Values estimated by a neural network for known or invented materials:

ML-r2SCAN meta-GGA predicts that Mg4PdIn in I4/mcm has a resistivity times mean free path of 14 ×10⁻¹⁶ Ω m². ML-r2SCAN meta-GGA predicts that Sc4SiGeO2 in I4mm has an elastic constant (C66) of 86 GPa. ML-r2SCAN, of the electrons alone, at long wavelengths gives SrPd3S4 in P-43m a refractive index of 3.9. ML-r2SCAN meta-GGA predicts that LiSbO2 in I-42d has a net magnetic moment of 0.00 μB/atom. ML-r2SCAN meta-GGA predicts that Cd2InSi2Pt9 in Cm has a unscreened plasma energy of free electrons of 3.8 eV. ML-r2SCAN+rVV10 predicts that Li(110) on ZnTiO3(10−14) (remark: this method failed a lab check) has a contact angle of 0 degrees. ML-r2SCAN+rVV10 and r2SCAN predicts that CaBiSe2F in P-1 has a mean longitudinal polar phonon of 24 meV. ML-r2SCAN meta-GGA gives NiTi3S6 in R3m a density of 3.7 g/cm³.